Machine-learning estimates, not calculations

Task: estimate the estimated HSE result for a gold–germanium defect pair (Au_Si–Ge_Si) in zinc-blende Si0.5Ge0.5 (F-43m, no. 216) (modeled as an ordered alloy) (remark: shallow levels aren't counted).
Answer: (0/−1) CTL below the CBM 0.71 eV

Q: What does estimated HSE give for a barium–tellurium defect pair (Ba_Zr–Te_O) in baddeleyite (zirconium oxide) (remark: shallow levels aren't counted)?
A: The (+4/+2) CTL below the CBM is 3.89 eV.

Q: What does ML-estimated HSE give for a scandium–vacancy defect pair (Sc_Hf–V_Hf) in hafnon (hafnium(IV) silicate) (remark: shallow levels aren't counted)?
A: The (−3/−5) CTL below the CBM is 4.71 eV.

Task: estimate the ML-predicted HSE result for a sulfur–silicon defect pair (S_As–Si_Al) in cubic aluminium arsenide (remark: shallow levels aren't counted).
Answer: (+1/0) CTL below the CBM 0.46 eV

Q: What does ML-HSE give for a gallium–niobium defect pair (Ga_N–Nb_Al) in wurtzite aluminium nitride (remark: shallow levels aren't counted)?
A: The (−1/−2) CTL below the CBM is 0.6 eV.

Q: What does estimated HSE give for a lithium–carbon defect pair (Li_Mg–C_i) in rock-salt magnesium monoxide (remark: shallow levels aren't counted)?
A: The (−1/−2) CTL below the CBM is 1.17 eV.

Task: estimate the ML-predicted HSE result for an indium–oxygen defect pair (In_Ge–O_Ge) in rutile germanium oxide (P4_2/mnm, no. 136) (remark: shallow levels aren't counted).
Answer: (+1/0) CTL below the CBM 2.46 eV

Q: What does surrogate HSE give for a sodium–hydrogen defect pair (Na_Si–H_i) in alpha-quartz silicon(IV) oxide (P3_221, no. 154) (remark: shallow levels aren't counted)?
A: The (+1/0) CTL below the CBM is 6.67 eV.

Task: estimate the surrogate HSE result for a silver–phosphorus defect pair (Ag_Si–P_Si) in diamond cubic elemental silicon (remark: shallow levels aren't counted).
Answer: (0/−1) CTL below the CBM 0.29 eV

Q: What does surrogate HSE give for a germanium–tantalum defect pair (Ge_Ga–Ta_Ga) in beta-gallia (remark: shallow levels aren't counted)?
A: The (+3/+2) CTL below the CBM is 1.17 eV.

Q: What does estimated HSE give for a defect pair of a tungsten substitutional on indium and an interstitial vanadium atom in zinc-blende indium monophosphide (remark: shallow levels aren't counted)?
A: The (+2/+1) CTL below the CBM is 0.57 eV.

Task: estimate the estimated HSE result for a sulfur–titanium defect pair (S_N–Ti_Ga) in alpha-gallium mononitride (remark: shallow levels aren't counted).
Answer: (+2/+1) CTL below the CBM 1.19 eV

Task: estimate the ML-estimated HSE result for Ag on Si's site next to Te on N's site in Si2N2O (Cmc21) (remark: shallow levels aren't counted).
Answer: (0/−1) CTL below the CBM 4.2 eV

Q: What does ML-HSE give for a magnesium–tellurium defect pair (Mg_Si–Te_C) in 4H-carborundum (remark: shallow levels aren't counted)?
A: The (+1/0) CTL below the CBM is 2.62 eV.

Q: What does ML-predicted HSE give for an iodine–cobalt defect pair (I_O–Co_i) in orthorhombic hafnium dioxide (Pca2_1, no. 29) (remark: shallow levels aren't counted)?
A: The (+6/+4) CTL below the CBM is 5.57 eV.

Task: estimate the ML-HSE result for Al on C's site next to interstitial Li in C (Fd-3m) (remark: shallow levels aren't counted).
Answer: (+1/0) CTL below the CBM 5.01 eV

Task: estimate the ML-HSE result for a tungsten–tungsten defect pair (W_In–W_In) in bixbyite indium sesquioxide (Ia-3, no. 206) (remark: shallow levels aren't counted).
Answer: (+6/+5) CTL below the CBM 0.76 eV

Q: What does surrogate HSE give for a sodium–hydrogen defect pair (Na_Zn–H_i) in monoclinic indium gallium zinc oxide (P2/m, no. 10) (modeled as an ordered alloy) (remark: shallow levels aren't counted)?
A: The (+1/0) CTL below the CBM is 2.89 eV.

Q: What does surrogate HSE give for Be on Sn's site next to a vacancy of Sn in rutile SnO2 (P42/mnm) (remark: shallow levels aren't counted)?
A: The (+1/0) CTL below the CBM is 2.29 eV.

Q: What does ML-HSE give for a scandium–vacancy defect pair (Sc_B–V_B) in hexagonal boron nitride (remark: shallow levels aren't counted)?
A: The (+1/0) CTL below the CBM is 4.49 eV.

Q: What does ML-HSE give for a strontium–nickel defect pair (Sr_La–Ni_i) in rhombohedral perovskite lanthanum aluminum oxide (remark: shallow levels aren't counted)?
A: The (+2/+1) CTL below the CBM is 4.12 eV.

Task: estimate the ML-estimated HSE result for a tantalum–hafnium defect pair (Ta_Hf–Hf_i) in monoclinic ordered Hf0.5Zr0.5O2 (Pc, no. 7) (modeled as an ordered alloy) (remark: shallow levels aren't counted).
Answer: (+2/+1) CTL below the CBM 1.34 eV

Task: estimate the surrogate HSE result for Cu on Ga's site next to Ga on Sb's site in zinc-blende GaSb (F-43m) (remark: shallow levels aren't counted).
Answer: (−1/−2) CTL below the CBM 0.46 eV

Task: estimate the ML-estimated HSE result for interstitial Cu next to interstitial Zn in wurtzite ZnO (P63mc) (remark: shallow levels aren't counted).
Answer: (+3/+1) CTL below the CBM 0.28 eV